## Ta5As4/diamond(100) stack
ML-r2SCAN with HSE06 band edges results
remark: this method failed a lab check
electron barrier: 4.09 eV